* orthorhombic PtRh2Te2 (Ibam), single Pt ↔ Te site swap, charge: 0: ML-r²SCAN ΔE for site exchange of a nearby atom pair 2.75 eV
* trigonal SSeSn (P3m1): ML-r2SCAN+rVV10 average lattice thermal conductivity κ_L at 300 K without isotope scattering (Boltzmann transport equation, r2SCAN) 8.6 W/(m K)
* AlAs1−xPx (x = 0.4375)/GaAs1−xPx (x = 0.1875), strained to InP (001): ML-HSE06 with spin–orbit coupling (remark: this method failed a lab check) hole barrier from the first layer into the second layer -0.63 eV
* melt-quenched amorphous Sb11Se73S16: ML-r2SCAN+D3 (remark: a learned potential made the glass) predicted E_g excluding tail states 1.39 eV
* (031)-oriented orthorhombic AsTa2W2 surface (Imm2): ML-r²SCAN work function φ 4.17 eV
* monoclinic Ag4Ba3Ga4Tc3W12 (Cm): ML-r²SCAN predicted E_g 0.00 eV
* monoclinic As4CoFeO14RaSr (P2_1/m): ML-r2SCAN+U bulk elastic modulus 66 GPa
* Ga2TeSe (P63mc), (0001) surface: ML-r²SCAN valence band maximum below the vacuum level 5.34 eV
* tetragonal Co9Ge2In (P4/mmm): ML-r²SCAN formation energy 0.05 eV per atom
* monoclinic Cr4Cs2O13 (P2_1/c): ML-r²SCAN bulk elastic modulus 14.4 GPa
* cubic Al3Mg (Pm-3m): ML-r²SCAN mean linear CTE at 300 K 18.8 ppm/K
* (0001)-oriented rhombohedral ordered Cs0.5Rb0.125K0.375F surface (R-3m): ML-r²SCAN specific surface energy 0.24 J/m^2